Surrogate-model predictions

## monoclinic HfO2, Ca on the Hf sublattice and an interstitial N atom side by side
surrogate HSE06 results
binding energy for all-neutral constituents: 3.77 eV